# Learned estimates of DFT results for possibly hypothetical materials (not first-principles results)

| Compound | Symmetry | Case | Method | Remark | Result |
|---|---|---|---|---|---|
| ML arsenene in contact with Pd(100) | - | - | ML-r2SCAN+rVV10 with HSE06 band edges | this method failed a lab check | n-SBH 0.98 eV |
| ScBiTe₃ | P3̄1m, no. 162 | neutral V_Te, Te-rich growth conditions | ML-r2SCAN+D4 | - | ΔEf 2.02 eV |
| Rh₃Fe | Fm3̄m, no. 225 | - | ML-r2SCAN, quasi-harmonic to first order | - | mean linear thermal expansion coefficient at 300 K from r2SCAN 9.6 ppm/K |
| AgNi₃Ge | Pnma, no. 62 | (1 0 0) surface plane | ML-RPBE | - | ΔE_H (RPBE) -0.43 eV |
| ScCsTe₂ | R3̄m, no. 166 | (101̄1) surface plane | ML-r2SCAN | - | γ_surf 0.30 J m⁻² |
| Mn₅Si | Cmmm, no. 65 | - | ML-r2SCAN | without LO-TO splitting | highest optical phonon frequency at Γ 316 cm^-1 |
| Mo₄GeO₈ | F4̄3m, no. 216 | - | ML-r2SCAN | - | clamped-ion permittivity ε∞ computed with the r2SCAN functional 6.77 |
| CoSrBa₂N₂O | C2/c, no. 15 | vacancy-mediated O self-diffusion, ion charge: -2, path: the easiest | ML-r2SCAN on a learned potential's paths | - | barrier height for migration 1.60 eV |
| interface of Sr₀.₅Ca₀.₅ZrO₃ with CaZr₀.₂₅Ti₀.₇₅O₃, strained to LaScO₃ (001) | - | - | an ML model of a dielectric-dependent hybrid + SOC | this method failed a lab check | valence band offset Ev(Sr₀.₅Ca₀.₅ZrO₃) − Ev(CaZr₀.₂₅Ti₀.₇₅O₃) -0.56 eV |
| amorphous W70Co13B7P10 | - | - | ML-r2SCAN | a learned potential made the glass | ΔEf 0.18 eV per atom |
| zirconium trisulfide (ZrS₃) | P2₁/m, no. 11 | Fe_S | ML-HSE06 | further charges may be stable | (0/+) thermodynamic transition level above the valence band edge 1.10 eV |
| GaZr | P4/mmm, no. 123 | single Ga ↔ Zr site swap, charge: 0 | ML-r2SCAN | - | formation energy of a close antisite pair 2.28 eV |
| Hg₅Pd₃Na | Aem2, no. 39 | neutral V_Hg, Hg-rich growth conditions | ML-r2SCAN | - | ΔEf 0.66 eV |
| Pm-3m SrTl(111) on I4/mmm Ba2ZrO4(110) | - | - | ML-r2SCAN+rVV10 with HSE06 band edges | this method failed a lab check | n-SBH 0.75 eV |
| Ru₂CoLa₅ | Pbam, no. 55 | - | ML-r2SCAN | - | ħω_p 2.21 eV |
| CrThSbO6 | P-31c | (11-23) surface | ML-r2SCAN+U | - | γ_surf 1.41 J m⁻² |
| HfAl₂BaO₆ | C2/c, no. 15 | - | ML-r2SCAN | - | conduction-band effective mass 0.51 m_0 |
| amorphous Ni58Si22Ba20 | - | - | ML-r2SCAN | a learned potential made the glass | ΔEf -0.30 eV per atom |
| AgPt₃Y₂Si₄ | P4̄m2, no. 115 | (0 0 1) surface plane | ML-r2SCAN | - | γ_surf 1.62 J m⁻² |
| HoSiO3F | P-62c | (10-12) surface, from the bulk band edges | ML-HSE06 | 4f levels left out | VBM depth below vacuum 8.83 eV |
| GaInO₃ | P6₃/mmc, no. 194 | Sn_In | ML-r2SCAN with HSE06 band edges | further charges may be stable | (0/+) thermodynamic transition level above the valence band edge 3.26 eV |
| Ca₃Li₄Ge₂N₆ | P1̄, no. 2 | - | ML-r2SCAN | without LO-TO splitting | highest optical phonon frequency at Γ 758 cm^-1 |
| Al₃GeRu₃ | P4̄m2, no. 115 | - | ML-r2SCAN | - | predicted bandgap energy 0.00 eV |
| W₅Si₃ in contact with ZnSe(110) | - | - | ML-r2SCAN with HSE06 band edges | this method failed a lab check | n-SBH 0.90 eV |